# Approximate values from a learned model for materials that may not exist

ML-r²SCAN+rVV10 with HSE06 band edges run on Cd₂KCsP₂ [P-3m1], Sr-on-Cs substitution, growth conditions giving the lowest defect formation energy (remark: further charges may be stable) finished: formation energy with Fermi level in mid gap = 0.88 eV
ML-r²SCAN with HSE06 band edges run on Ga₂SiSe [I-42d], Se vacancy, growth conditions giving the lowest defect formation energy (remark: further charges may be stable) finished: formation energy with Fermi level in mid gap = 2.23 eV